amorphous Hf0.8Mg0.2O1.8 on Si by ML-r²SCAN with hybrid band edges (remark: a learned potential made the glass; this method failed a lab check) => electron barrier height 1.6 eV
interface between a-GaO1.29N0.14 and 4H-SiC by ML-r²SCAN with hybrid band edges (remark: a learned potential made the glass; this method failed a lab check) => electron barrier height -1.1 eV
interface between a-Ta0.9Hf0.1O2.45 and InGaAs2 by ML-r²SCAN with hybrid band edges (remark: a learned potential made the glass; this method failed a lab check) => electron barrier height 2.1 eV
amorphous Lu0.8Ta0.2O1.7 on 4H-SiC by ML-r²SCAN with hybrid band edges (remark: a learned potential made the glass; this method failed a lab check) => electron barrier height 0.3 eV
interface between a-Ni2Al2O5 and GaN by ML-r²SCAN with hybrid band edges (remark: a learned potential made the glass; this method failed a lab check) => electron barrier height 1.9 eV
amorphous Ta0.7Sm0.3O2.2 on GaN by ML-r²SCAN with hybrid band edges (remark: a learned potential made the glass; this method failed a lab check; 4f levels left out) => electron barrier height 1.5 eV
interface between a-Ba0.7Zr0.3O1.3 and GaN by ML-r²SCAN with hybrid band edges (remark: a learned potential made the glass; this method failed a lab check) => electron barrier height 1.4 eV
interface between a-Al0.5Sn0.5O1.27N0.32 and GaN by ML-r²SCAN with hybrid band edges (remark: a learned potential made the glass; this method failed a lab check) => electron barrier height -0.1 eV
interface between a-Sc0.7Nb0.3O1.8 and monolayer MoSe2 by ML-r²SCAN with hybrid band edges (remark: a learned potential made the glass; this method failed a lab check) => electron barrier height 1.2 eV
interface between a-Pr0.8Ti0.2O1.6 and 4H-SiC by ML-r²SCAN with hybrid band edges (remark: a learned potential made the glass; this method failed a lab check; 4f levels left out) => electron barrier height 0.1 eV
interface between a-MgO0.61N0.26 and GaSb by ML-r²SCAN with hybrid band edges (remark: a learned potential made the glass; this method failed a lab check) => electron barrier height 0.9 eV
interface between a-Si0.6Al0.4O0.72N0.72 and Ge by ML-r²SCAN with hybrid band edges (remark: a learned potential made the glass; this method failed a lab check) => electron barrier height 3.1 eV
interface between a-Ta0.9Al0.1O1.75N0.44 and 3C-SiC by ML-r²SCAN with hybrid band edges (remark: a learned potential made the glass; this method failed a lab check) => electron barrier height 1.0 eV
interface between a-Hf0.8Ba0.2O1.8 and GaN by ML-r²SCAN with hybrid band edges (remark: a learned potential made the glass; this method failed a lab check) => electron barrier height 2.0 eV
amorphous Y0.8Al0.2O1.5 on Ga2AsP by ML-r²SCAN with hybrid band edges (remark: a learned potential made the glass; this method failed a lab check) => electron barrier height 1.5 eV
amorphous MgBeO2 on 4H-SiC by ML-r²SCAN with hybrid band edges (remark: a learned potential made the glass; this method failed a lab check) => electron barrier height 0.8 eV